# Output of a DFT surrogate (not first-principles results)

ML-DFT (r2SCAN) run on LaAu5S4 (P-1), at 300 K finished: isochoric volumetric heat capacity = 1.65 MJ/(m³ K)
ML-DFT (r2SCAN) run on Fe₃TeO₆ (#14), calculated at 300 K finished: isochoric volumetric heat capacity = 2.87 MJ/(m³ K)
ML-r2SCAN+rVV10 run on La₂AgAlSe₅ (#185), calculated at 300 K finished: isochoric volumetric heat capacity = 1.55 MJ/(m³ K)
ML-r2SCAN+U run on ZnMnO(PO4) (C2/c), at 300 K finished: isochoric volumetric heat capacity = 2.58 MJ/(m³ K)